Machine-learning estimates, not calculations

We ran ML-predicted hybrid DFT (HSE06) on the complex formed by Cu in an interstitial position and H in an interstitial position in monoclinic hafnium oxide (No. 14) and found that its association energy (energy cost of separating the pair) for neutral pair from neutral constituents is 3.17 eV.
When the complex formed by an Al-on-Zr substitution and a W-on-Hf substitution in ordered Hf0.5Zr0.5O2 (No. 7) (modeled as an ordered alloy) is calculated with ML-predicted hybrid DFT (HSE06), the association energy (energy cost of separating the pair) for Al_Zr[-] + W_Hf[0] ⇌ (Al_Zr–W_Hf)[-] is 0.09 eV.
When the complex formed by a substitutional Ni impurity and Na in an interstitial position in diamond cubic silicon is calculated with ML-predicted hybrid DFT (HSE06), the association energy (energy cost of separating the pair) for EF at the VBM is -0.02 eV.
We ran surrogate hybrid DFT (HSE06) on Ca on Al's site next to a vacancy of Al in zinc-blende AlAs (F-43m) (remark: shallow levels aren't counted) and found that its E(+/0) - E_VBM is 0.27 eV.